Estimates, from a fitted model

For each compound: ML-estimated elastic modulus [GPa]; ML-estimated melting temperature [K]; ML-estimated Debye temperature θ_D [K]
SrSm2YSc3O10 is 213, 2297, 523
Al1.97Ga0.03O3 is 407, 2152, 1002
Nd6Mg23Si is 55, 990, 294
AlBr2 is 13.3, 498, 130
Co0.9Ni0.1Cu is 171, 1319, 393
MgSiNi2Sb2 is 126, 1246, 324
Fe2WB4 is 425, 2078, 672
Ba0.7Sr0.3Ge2 is 63, 1324, 247